Machine-learning estimates for known or invented materials

formula, method, valence offset (film less substrate) [eV]
Fm-3m Li2Te(111) on Cmcm Ta3N5(001), ML-r²SCAN+rVV10 with HSE06 band edges, 0.42